# Approximate values from a learned model

F in Co at 400 K
functional: ML-r2SCAN
ΔG_seg at grain boundaries: -1.32 eV

Co in Mo at 550 K
functional: ML-r2SCAN
ΔG_seg at grain boundaries: -1.06 eV

P impurity in Al at T = 450 K
functional: ML-r2SCAN
ΔG_seg at grain boundaries: -0.61 eV

H impurity in Rh at T = 800 K
functional: ML-r2SCAN
ΔG_seg at grain boundaries: -0.37 eV

Ta impurity in Rh at T = 800 K
functional: ML-r2SCAN
ΔG_seg at grain boundaries: -0.18 eV

Au impurity in Ta at T = 600 K
functional: ML-r2SCAN
ΔG_seg at grain boundaries: -0.55 eV

Mn in an hcp Co matrix (T = 700 K)
functional: ML-r2SCAN
ΔG_seg at grain boundaries: -0.22 eV

O impurity in Cu at T = 650 K
functional: ML-r2SCAN
ΔG_seg at grain boundaries: -0.83 eV

Ga impurity in Ti at T = 600 K
functional: ML-r2SCAN
ΔG_seg at grain boundaries: -0.25 eV

Ba in Ta at 750 K
functional: ML-r2SCAN
ΔG_seg at grain boundaries: -1.67 eV

Br impurity in Ir at T = 700 K
functional: ML-r2SCAN
ΔG_seg at grain boundaries: -1.77 eV

Sc in an hcp Co matrix (T = 600 K)
functional: ML-r2SCAN
ΔG_seg at grain boundaries: -0.70 eV

Ti impurity in Rh at T = 550 K
functional: ML-r2SCAN
ΔG_seg at grain boundaries: -0.16 eV

Cd in Ti at 650 K
functional: ML-r2SCAN
ΔG_seg at grain boundaries: -0.26 eV

Sn impurity in Mo at T = 650 K
functional: ML-r2SCAN
ΔG_seg at grain boundaries: -0.92 eV

Al in Pt at 500 K
functional: ML-r2SCAN
ΔG_seg at grain boundaries: -0.03 eV

Li impurity in Pd at T = 600 K
functional: ML-r2SCAN
ΔG_seg at grain boundaries: -0.02 eV

Mn in Ag at 650 K
functional: ML-r2SCAN
ΔG_seg at grain boundaries: -0.01 eV

Sn impurity in Ru at T = 850 K
functional: ML-r2SCAN
ΔG_seg at grain boundaries: -0.68 eV

N impurity in Ti at T = 550 K
functional: ML-r2SCAN
ΔG_seg at grain boundaries: -0.07 eV

Hg impurity in Ag at T = 400 K
functional: ML-r2SCAN
ΔG_seg at grain boundaries: -0.15 eV

O impurity in Al at T = 550 K
functional: ML-r2SCAN
ΔG_seg at grain boundaries: -0.33 eV

Hg impurity in Pd at T = 800 K
functional: ML-r2SCAN
ΔG_seg at grain boundaries: -0.22 eV

Li in Cu at 400 K
functional: ML-r2SCAN
ΔG_seg at grain boundaries: -0.28 eV